Machine-learning estimates, not calculations

R3c ZnSnO3(11-20) on Pnma GdGaO3(001) was studied in ML-predicted r2SCAN+rVV10, where its work of separation equals 2.88 J/m2.

Ta5B6(010) (Cmmm)/ZrGe2(021) (Cmcm) was studied in ML-predicted r2SCAN+rVV10, where its work of separation equals 3.2 J/m2.

P42/nmc ZrO2(100) on P63mc ZnO(11-20) was studied in ML-predicted r2SCAN+rVV10, where its work of separation equals 1.57 J/m2.

Within ML-predicted r2SCAN+rVV10, LiPd(10-11) (P-6m2)/TaTe4(100) (P4/mcc) is found to have a work of separation of 1.5 J/m2.